These calculated values have been blurred a little, so none is exact

## HfZrO4, S on interstitial sites with charge -2, ordered ferroelectric
approximate r2SCAN results
remark: In r2SCAN a form with the displaced host atom further from the guest, or the host further rearranged, lies up to 0.2 eV below the lowest compact form
diffusion barrier (within the (0 1 0) plane): 0.93 eV